Predictions of a model fitted to DFT for known or invented materials (not calculations).

ML-r2SCAN+rVV10 with HSE06 band edges run on rhombohedral nickel(II) sulfide (02-21)/rock-salt potassium hydride (100) contact (remark: this method failed a lab check) finished: barrier height ΦBn = 3.20 eV
ML-r2SCAN run on Mn6AsZnN2 (P2/m) finished: shear elastic modulus = 61 GPa
ML-HSE06 with spin–orbit coupling run on GaAs0.125Sb0.875/In0.4375Ga0.5625Sb on In0.125Al0.875Sb(001) (remark: this method failed a lab check) finished: valence band offset of GaAs0.125Sb0.875 with respect to In0.4375Ga0.5625Sb = -0.01 eV
ML-r2SCAN+rVV10 run on non-crystalline Ta0.54Al0.46O2.04 (remark: a learned potential made the glass) finished: density = 6.10 g/cc